AgHg2AlS4 [I-42m, no. 121], Hg_Al defect by ML-r2SCAN with HSE06 band edges (remark: further charges may be stable) → (0/+) defect level above the top of the valence band 0.36 eV
Ba8HfNb2N10 [P-1, no. 2], Nb_i defect by ML-HSE06 (remark: further charges may be stable) → (0/+) defect level above the top of the valence band 2.01 eV
Na3Sr2RuO6 [C2/m, no. 12], Sr_Na defect by ML-r2SCAN with HSE06 band edges (remark: further charges may be stable) → (0/+) defect level above the top of the valence band 2.45 eV
Cd4TeSe3 [Pmm2, no. 25], Ho_Cd defect by ML-r2SCAN+rVV10 with HSE06 band edges (remark: further charges may be stable; 4f levels left out) → (0/+) defect level above the top of the valence band 1.24 eV